ML-r2SCAN predicts that B$_{2}$Ga$_{2}$NiRh$_{5}$ in P4/mbm, no. 127 has a magnetisation of 0.14 T.